a-Ta0.6Ti0.4O1.67N0.42–MoSe2 monolayer interface by ML-r²SCAN with hybrid band edges (remark: a learned potential made the glass; this method failed a lab check) -> conduction band step from MoSe2 to Ta0.6Ti0.4O1.67N0.42 0.2 eV
RhZn15 [P-6m2] by ML-DFT (r2SCAN) -> plasma frequency ω_p 6.3 eV
CNS2F5 [P-1], (0 1 1)-oriented surface by ML-r²SCAN+rVV10 -> surface energy 0.1 J m-2
YBiAl2S6 [Pmn2_1] by ML-GW (G0W0 from r²SCAN) -> estimated energy band gap 3.4 eV
SrCrRhO4 [Pnma] by ML-hybrid DFT (HSE06) -> estimated energy band gap 2.9 eV
Sc3Al11V5Rh12 [C2/m], (0 0 1)-oriented surface by ML-DFT (r2SCAN) -> surface energy 1.8 J m-2
α-MoB(001) on top of tetragonal AgGaSe2(101) by ML-r²SCAN+rVV10 (remark: this method failed a lab check) -> W_sep 1.3 J m-2
NiAg6IrBr15 [C2] by ML-r²SCAN+rVV10 -> shear modulus of elasticity 9 GPa
Cr3CdMo2W2O15 [P1] by ML-r²SCAN+U -> heat of formation -2.1 eV/atom
CsFeF4 [Pmma] by ML-r²SCAN+U (remark: without LO-TO splitting) -> ω_max(Γ) 577 cm-1
R-3m KLuS2(0001) on P42/nmc HfO2(101) by ML-r²SCAN+rVV10 with HSE06 band edges -> valence band step from HfO2 to KLuS2 5.6 eV
Y2LaNbO6 [P21/c] by ML-r²SCAN+U and HSE06 -> electronic dielectric constant 4.8
Cu4Ir [I4/mmm], (1 0 1)-oriented surface by ML-DFT (r2SCAN) -> r2SCAN-calculated sulfur adsorption energy ΔE_S -1.9 eV
amorphous Ge-Sb-In (38 at.% Sb and 6 at.% In, balance Ge) by ML-DFT (r2SCAN) (remark: a learned potential made the glass) -> DC dielectric constant 29
Ga11PO18 [P-3] by ML-r²SCAN+U -> compression modulus 196 GPa
Cu2CdSnTe3S [Cm], manganese-for-copper substitution by ML-r²SCAN+rVV10 with HSE06 band edges (remark: further charges may be stable) -> (+1/0) donor level above the valence band 0.6 eV